Surrogate-model predictions

compound	theory	remark	W_sep [J m⁻²]
monoclinic NbSb2(10-1) on trigonal Sc2C(0001)	ML-estimated r2SCAN+rVV10	-	2.39
NiAl(110)/LiTaO3(10−10) interface	ML-estimated r2SCAN+rVV10	this method failed a lab check: a work of adhesion's change between two substrates	1.02
Fd-3m YIr2(110) on P21/c ZnAs2(100)	ML-estimated r2SCAN+rVV10	this method failed a lab check: work of separation	2.68
Fm-3m GdSb(100) on F-43m ZnTe(100)	ML-estimated r2SCAN+rVV10	this method failed a lab check: work of separation	0.99
Fd-3m SrPd2(100) on I-4 ZnAl2Se4(001)	ML-estimated r2SCAN+rVV10	this method failed a lab check: work of separation	2.07
orthorhombic BaH2(001) on InSe(0001) [P-6m2]	ML-estimated r2SCAN+rVV10	-	0.38
R32 Ni3Se2(01-12) on Pnma Ni2Si(101)	ML-estimated r2SCAN+rVV10	-	1.92
CuPd(110) on Si2N2O(010) (sinoite structure)	ML-estimated r2SCAN+rVV10	this method failed its lab check	2.04
L12 VIr3(111) on antifluorite Rh2P(111)	ML-estimated r2SCAN+rVV10	-	3.51
trigonal SiTe2(01-11) on orthorhombic Rb2S3(010)	ML-estimated r2SCAN+rVV10	this method failed a lab check: work of separation	0.32
C2/m AlNbO4(110) on Fm-3m SrSe(100)	ML-estimated r2SCAN+rVV10	-	0.66
Ga(010)/YF3(001) interface	ML-estimated r2SCAN+rVV10	this method failed a lab check: a work of adhesion's change between two substrates	0.45
hexagonal Ti(0001) on monoclinic InTaO4(010)	ML-estimated r2SCAN+rVV10	this method failed a lab check: work of separation	3.62
D03 Fe3Si(100) on antifluorite Na2O(110)	ML-estimated r2SCAN+rVV10	this method failed a lab check: work of separation	1.91
Pm-3m MgAu(110) on Fd-3m LaRu2(111)	ML-estimated r2SCAN+rVV10	-	2.08
TiAl(101)/NaF(110) interface	ML-estimated r2SCAN+rVV10	this method failed a lab check: a work of adhesion's change between two substrates	0.77